# Output of a DFT surrogate for materials that may not exist (not first-principles results)

Formula; Symmetry; Method; Onset of direct absorption at 1 per μm [eV]
Na5Li2P5O14; No. 8; ML-r2SCAN shifted to the HSE06 gap; 6.79